Estimates for ideal, clean interfaces

Within ML-estimated r²SCAN+rVV10, PbBr₂(100) on top of Rb₂PtCl₆(100) is found to have a work of separation of 0.19 J/m².